Machine-learning estimates for real and hypothetical materials (not calculations):

[ML-r²SCAN+rVV10] amorphous Si43Sr25Fe24Ta8 oxide (remark: a learned potential made the glass): formation energy = -3.0 eV per atom
[ML-r²SCAN+rVV10] amorphous Hf51Ta49 oxide (remark: a learned potential made the glass): formation energy = -3.4 eV per atom
[ML-r2SCAN] amorphous Fe67B25Zr8 (remark: a learned potential made the glass): formation energy = 0.0 eV per atom
[ML-r²SCAN+rVV10] glassy Te37Sb25Se24As14 (remark: a learned potential made the glass): formation energy = 0.0 eV per atom
[ML-r2SCAN] non-crystalline Nb90Sn10 (remark: a learned potential made the glass): formation energy = 0.1 eV per atom
[ML-r²SCAN+rVV10] amorphous Ga13As5Te82 (remark: a learned potential made the glass): formation energy = 0.0 eV per atom
[ML-r²SCAN+rVV10] amorphous Hf71Si16Al13 oxynitride with 30% N (remark: a learned potential made the glass): formation energy = -2.9 eV per atom
[ML-r²SCAN+rVV10] glassy Si0.75Mg0.15Zr0.1O1.11N0.5 (remark: a learned potential made the glass): formation energy = -2.4 eV per atom
[ML-r2SCAN] amorphous Co84B8Y8 (remark: a learned potential made the glass): formation energy = 0.0 eV per atom
[ML-r2SCAN] glassy P82Al18 (remark: a learned potential made the glass): formation energy = -0.3 eV per atom
[ML-r2SCAN] non-crystalline Zr74Ti16B10 (remark: a learned potential made the glass): formation energy = 0.0 eV per atom
[ML-r²SCAN+rVV10] amorphous Si95Ga5 oxide (remark: a learned potential made the glass): formation energy = -2.9 eV per atom
[ML-r²SCAN+rVV10] glassy Si0.88Mg0.12O1.41N0.31 (remark: a learned potential made the glass): formation energy = -2.6 eV per atom
[ML-r²SCAN+rVV10] amorphous Ge16In50Se34 (remark: a learned potential made the glass): formation energy = -0.3 eV per atom
[ML-r²SCAN+rVV10] glassy HfO2-Nb2O5-SiO2-Al2O3 (molar ratio 39.5:19.1:37:4.3) (remark: a learned potential made the glass): formation energy = -3.2 eV per atom
[ML-r2SCAN] non-crystalline Bi84Zr12Mg4 (remark: a learned potential made the glass): formation energy = 0.0 eV per atom